Crystal	Symmetry	System	Method	Result
Cs2LiPO4	Cmc21	-	ML-r²SCAN	widest phononic band gap 301 cm-1
Y₃Ni₂Ga₄	P-6, no. 174	-	ML-r²SCAN	wavelength of the reflectance dip 435 nm
Li₂Al₂SiRuO₈	P-6m2, no. 187	at 300 K	ML-r²SCAN	anharmonic phonon linewidth as a percentage of phonon frequency (weighted by heat capacity) 1.84
NiS₂O₇	P2₁/c, no. 14	-	ML-HSE06	energy gain of the FM state over the most stable alternative spin configuration -2 meV per magnetic atom
BaCaMgP₂	Cmc2₁, no. 36	-	ML-r2SCAN+rVV10	E_CB2 − E_CB1 1.27 eV
La₂MgBe₃Ga₄	P-4m2, no. 115	-	ML-r²SCAN	optical absorption per unit volume of a small spherical particle in water between 700 and 1350 nm 5.50 μm²/μm³
Ag2HgSI2	Cmc21	-	ML-r2SCAN+rVV10	second-order elastic constant C12 28 GPa
Ba3LaMg4	P4/mmm	-	ML-r²SCAN	plasma frequency along the direction where it is highest 3.24 eV
BaB₄O₇ (1 0 0) surface	Pmn2₁, no. 31	-	ML-r²SCAN	E − E_VBM of occupied surface states 0.352 eV
Hf₂Co₆C	P1, no. 1	-	ML-r²SCAN	reflectance (λ = 650 nm) 56.9 %
Rb₃Cd₂F₇	I4/mmm, no. 139	-	ML-r²SCAN	B/G 2.67
EuGe2Cl6	R-3m	-	ML-HSE06	predicted minimum direct band gap 2.29 eV
CuMg₂MoO₆	P1, no. 1	-	ML-r²SCAN	crystal density 4.82 g/cm³
IrCu₂Zn₄	Pbcm, no. 57	-	ML-r²SCAN	interband ε2 at 1.25 eV 29.7
TaIrGa	Cmcm, no. 63	-	ML-r²SCAN	DFT+SOC formation energy -0.51 eV atom⁻¹
MnGa (1 0 0) surface	P4/mmm, no. 123	-	ML-r²SCAN	scalar surface stress ½ Tr f (positive if tensile) 0.81 N/m